ML-r2SCAN+rVV10 with HSE06 band edges gives a TiSi2(010) [Fddd]/PbO(100) stack (remark: this method failed a lab check) a φ_Bn of 0.79 eV.

ML-r2SCAN+rVV10 with HSE06 band edges predicts that Bi(0001) on top of Y2Si2O7(110) (thortveitite structure) has a φ_Bn of 3.09 eV.

ML-r²SCAN gives a neutral N vacancy in KHf2TiN4 in P3m1 (N-rich) a formation energy E_f of 3.69 eV.

ML-r²SCAN gives amorphous Sb15Ge24Se51Te10 (remark: a learned potential made the glass) a static relative permittivity ε_r of 16.7.

ML-r²SCAN gives P dissolved in Co (hcp) at 550 K a free energy of solute segregation to grain boundaries of -0.80 eV.

ML-r²SCAN gives Ca8Sr3RaO12 in Ibca (remark: without LO-TO splitting) a highest optical phonon frequency at Γ of 526 cm⁻¹.

ML-r²SCAN gives Am6UO12 in R-3 (remark: without LO-TO splitting) a highest optical phonon frequency at Γ of 621 cm⁻¹.

ML-HSE06+SOC predicts that Si0.03125Ge0.96875/Si0.34375Ge0.65625 on Si0.625Ge0.375(001) (remark: this method failed a lab check) has a hole barrier from Si0.03125Ge0.96875 into Si0.34375Ge0.65625 of 0.33 eV.

an ML model of a dielectric-dependent hybrid+SOC predicts that Ca0.5Pb0.5Zr0.25Hf0.75O3/SrZrO3, strained to Y0.5Bi0.5LuO3 (001) (remark: this method failed a lab check) has a hole barrier from Ca0.5Pb0.5Zr0.25Hf0.75O3 into SrZrO3 of 1.41 eV.

ML-r2SCAN on a learned potential's paths predicts that selenium diffusing interstitially in Sc6Sr3Se8S4 in Amm2 (ion charge: -2, path: the easiest) has an activation energy for migration of 0.46 eV.

ML-r2SCAN+D3 gives amorphous Ge16Si7Se77 (at.%) (remark: a learned potential made the glass) a predicted E_gap (excl. tail states) of 1.81 eV.

ML-r2SCAN+rVV10 predicts that V4TeS7 in P63mc has an enthalpy of formation of -0.95 eV per atom.

ML-r²SCAN gives BaZnGeSe4 in Ama2 an electron band mass of 0.50 m_0.

ML-r²SCAN predicts that amorphous ZrO2–TeO2 (75 mol% ZrO2, 25 mol% TeO2) (remark: a learned potential made the glass) has a static relative permittivity ε_r of 21.1.

ML-HSE gives VGa3F7 in Cm a high-frequency dielectric constant ε_∞ of 3.14.

ML-HSE06+SOC predicts that InxGa1−xSb (x = 0.1875)/In0.25Al0.75As0.5625Sb0.4375, strained to GaSb (110) (remark: this method failed a lab check) has an electron barrier from In0.1875Ga0.8125Sb into In0.25Al0.75As0.5625Sb0.4375 of 0.13 eV.

ML-r²SCAN gives NbAlDy in P-62m a compression modulus of 93 GPa.

ML-r2SCAN, without spin-orbit coupling, averaged at 300 K, over all directions gives Bi2Zn3Ca3O9 in I-42m an average hole effective mass of 1.24 m_0.

ML-r²SCAN predicts that the Ta3PuRb2O12 (10-11) surface in R-3m has a surface energy of 0.87 J/m².

ML-r2SCAN on a learned potential's paths gives germanium vacancy hopping in CsGeF5 in Imma (ion charge: 2, path: the easiest) an activation energy for migration of 1.39 eV.

ML-r2SCAN+rVV10 with HSE06 band edges predicts that MoSe2(0001) on top of cubic GaN(110) has a hole barrier from MoSe2 into GaN of 1.08 eV.

ML-r2SCAN+rVV10 gives BiMg4PO in I4mm a G-modulus of 45.2 GPa.

ML-r2SCAN+U gives the CrV2O4 (100) surface in Fd-3m an ionisation energy of 3.68 eV.

ML-r²SCAN gives DyKF4 in I4mm a hole effective mass of 7.1 m_0.

ML-r²SCAN predicts that NbYCa2O6 in Pc has a hole effective mass of 5.8 m_0.

ML-r²SCAN predicts that AlAgTeS in Cc has a r2SCAN electronic dielectric constant of 6.53.

ML-r2SCAN+rVV10 predicts that Pb2Ta2O7 in Ima2 has a predicted electronic band gap of 2.98 eV.

ML-r2SCAN and HSE06 predicts that KPu(SO4)2 in P-1 has a high-frequency dielectric constant ε_∞ of 2.67.

ML-HSE predicts that Co5La12Ba8Sb2 in C2/m has a predicted electronic band gap of 0.00 eV.

ML-r²SCAN gives Ga5ZnMg4 in P4/mmm a predicted electronic band gap of 0.00 eV.

ML-r2SCAN+rVV10 with HSE06 band edges predicts that Cu on Hg's site in Mg2HgSe3 in Cc (in the growth that favours it most) (remark: further charges may be stable) has a midgap formation energy of 0.53 eV.

ML-r2SCAN+rVV10 gives amorphous Hf57Zr35Si8 oxide (remark: a learned potential made the glass) a mass density ρ_m of 7.53 g cm⁻³.